ML estimates for known or invented materials.

ML-HSE06 hybrid DFT run on TaHfRhS6 in P4_2nm finished: predicted E_gap = 1.15 eV
ML-r2SCAN meta-GGA run on Ga2ZnGeN4 in Pna2_1, (010) surface finished: E_ads(O) from r2SCAN = 2.19 eV
ML-r2SCAN meta-GGA run on Pd3SrAs2 in C2/m finished: formation enthalpy = -0.75 eV per atom
ML-r2SCAN meta-GGA run on Cu3SrO4 in Cmmm, V_O^0, in the oxygen-rich limit finished: formation energy = 2.51 eV
ML-r2SCAN+rVV10 run on a-Ti0.55Nb0.27Sc0.09Zr0.09Ox (remark: a learned potential made the glass) finished: Young's modulus = 111 GPa
ML-r2SCAN+U and HSE06 run on ZnMnTeO6 in P312 finished: static εr = 13.7
ML-PBEsol+SOC run on W3Ti in Fm-3m finished: electrical resistivity at 300 K = 7.6 uOhm cm
ML-r2SCAN meta-GGA run on AuSb2O6 in P4_2/mnm finished: shear modulus G = 67 GPa
ML-BEEF-vdW, on RPBE's structures run on PtSi2 in Pnnm, (120) surface finished: BEEF-vdW adsorption energy of CO = -0.79 eV
ML-r2SCAN meta-GGA run on Cr2HfGe2 in I4/mmm, (101) surface finished: electron work function = 4.14 eV
ML-r2SCAN+rVV10 with HSE06 band edges run on 1L-WSi2N4/HfN(100) (remark: this method failed a lab check) finished: Ec − EF at the interface = -0.02 eV
ML-r2SCAN meta-GGA run on NbAu2/BP(001) Schottky contact finished: interfacial energy γ = 1.36 J m⁻²